{"compound": "Mo3NiSc2", "space_group": "R-3m", "method": "ML-r2SCAN meta-GGA", "compression modulus [GPa]": 163}
{"compound": "a-Ga–Si–Te (69 at.% Ga, 10 at.% Si and 21 at.% Te)", "method": "ML-r2SCAN+rVV10", "remark": "a learned potential made the glass", "Young's modulus E [GPa]": 61}
{"compound": "Ba2Si3NiS9", "space_group": "P-1", "method": "ML-r2SCAN meta-GGA", "average linear thermal expansion coefficient at 300 K [×10⁻⁶ K⁻¹]": 15.0}
{"compound": "Ca4Ge4O11", "space_group": "Pmc21", "method": "ML-r2SCAN+rVV10", "formation energy [eV/atom]": -2.49}
{"compound": "TlY16RbSe14", "space_group": "P-4m2", "method": "ML-r2SCAN meta-GGA", "formation energy [eV/atom]": -1.84}
{"compound": "Os4LaP2", "space_group": "P42/mnm", "system": "neutral osmium vacancy (VOs), Os-rich", "method": "ML-r2SCAN meta-GGA", "defect formation enthalpy ΔHf [eV]": 0.64}
{"compound": "a-Al–Ge–Sb–Te–Se (13 at.% Al, 34 at.% Ge, 6 at.% Sb, 26 at.% Te and 21 at.% Se)", "method": "ML-r2SCAN+D3", "remark": "a learned potential made the glass", "estimated bandgap without tail states [eV]": 1.29}
{"compound": "La2PtGa10", "space_group": "I4/mmm", "system": "(101) surface", "method": "ML-RPBE", "E_ads(Cl) from RPBE [eV]": -1.53}